tetragonal CaMg2Cu3 in P4/mmm | ML-r²SCAN | C11 84 GPa